## Pd (001)–Ti-terminated Ti₃SiC₂ (0001) interface
ML-r2SCAN+rVV10 results
remark: this method failed a lab check
interface separation energy: 5.77 J/m²